# ML estimates for known or invented materials

Q: What does ML-r2SCAN+rVV10 with HSE06 band edges give for the point defect Cr_Mg in Cu2MgGeTe4 in No. 121 (remark: further charges may be stable)?
A: The ε(+/0) − E_v is 0.15 eV.

Task: estimate the ML-r2SCAN+rVV10 with HSE06 band edges result for Ga(010) bonded to LaScO3(100) (orthorhombic perovskite structure).
Answer: Φ_Bn 2.13 eV

Task: estimate the ML model of a dielectric-dependent hybrid with spin–orbit coupling result for the SrSnxTi1−xO3 (x = 0.25)/LaScO3 interface (substrate: CaTiO3(001)) (remark: this method failed a lab check).
Answer: VBM of SrSn0.25Ti0.75O3 relative to LaScO3 -0.25 eV

Task: estimate the ML-r²SCAN result for NaSc2Ga6H25 in No. 2.
Answer: hole effective mass m_h* 2.67 m_e

Task: estimate the ML-r²SCAN result for KBi in P4/mmm.
Answer: E_form -0.43 eV/atom

Q: What does ML-r²SCAN give for a (211) slab of Ir6WBi in No. 200?
A: The γ_surf is 1.91 J/m^2.

Q: What does ML-r²SCAN give for the a-SiO2/a-HfO2 heterostructure with a ternary oxide interlayer of 50 cation% Gd and 50 cation% Sc (remark: a learned potential made the glass; this method failed a lab check; the HfO2 is largely crystalline)?
A: The threshold-voltage change (ΔV_TH) is -0.297 V.

Q: What does ML-r2SCAN+rVV10 with HSE06 band edges give for P4/nmm WO3(001) on Cmce KO(010)?
A: The VBM of WO3 relative to KO is -1.50 eV.